Predictions of a model fitted to DFT for known or invented materials (not simulated directly)

formula, space group, method, remark, ω_max(Γ) [cm-1]
Cs3Er2Cl9, P-4m2, ML-r2SCAN+rVV10, without LO-TO splitting, 298
orthorhombic cadmium magnesium sulfide (CdMg3S4), Cmmm, ML-DFT-r2SCAN, without LO-TO splitting, 336
rhombohedral Nb3As(PO4)6, R3, ML-DFT-r2SCAN, without LO-TO splitting, 1256
orthorhombic Hf2Te3O, Pmn21, ML-r2SCAN+rVV10, without LO-TO splitting, 491
hexagonal Mg4Si8Sb4Pt7, P-6, ML-DFT-r2SCAN, without LO-TO splitting, 416
monoclinic SrYPSe, P21, ML-r2SCAN+rVV10, without LO-TO splitting, 278
cubic lithium vanadium osmium germanide (LiVOsGe), F-43m, ML-DFT-r2SCAN, without LO-TO splitting, 392
Zn2Sn2Sb3As, C2, ML-r2SCAN+rVV10, without LO-TO splitting, 223
orthorhombic CsBaPO4, Pnma, ML-DFT-r2SCAN, without LO-TO splitting, 1047
monoclinic lithium lead protactinium sulfide (Li3Pb2PaS6), C2/m, ML-DFT-r2SCAN, without LO-TO splitting, 340
Rb2AgTaO4, Fmm2, ML-r2SCAN+rVV10, without LO-TO splitting, 832
orthorhombic nickel molybdenum oxide (Ni2Mo3O12), Pbcn, ML-r2SCAN+U, without LO-TO splitting, 1020
orthorhombic intermetallic TiNb, Cmmm, ML-DFT-r2SCAN, without LO-TO splitting, 240
Li2Ti2O5, Ccc2, ML-DFT-r2SCAN, without LO-TO splitting, 829
orthorhombic Ac2CuSbTe5, Pnma, ML-DFT-r2SCAN, without LO-TO splitting, 178
trigonal SrCaGaIr2O9, P312, ML-DFT-r2SCAN, without LO-TO splitting, 709
BaB2O4, Pbcn, ML-r2SCAN0, without LO-TO splitting, 1612
triclinic K2BeCd3SiO7, P-1, ML-DFT-r2SCAN, without LO-TO splitting, 973
ZrO(SO4), Fddd, ML-r2SCAN+U, without LO-TO splitting, 1228
monoclinic potassium hafnium fluoride (KHfF5), P21/c, ML-PBE0, without LO-TO splitting, 613
AuTaO4, P-1, ML-r2SCAN+U, without LO-TO splitting, 865
trigonal beryllium zirconium nitride (BeZrN2), P3m1, ML-DFT-r2SCAN, without LO-TO splitting, 788
orthorhombic Ba6As3O, Cmc21, ML-r2SCAN+rVV10, without LO-TO splitting, 281
Cd2SnSiP4, I-4, ML-DFT-r2SCAN, without LO-TO splitting, 450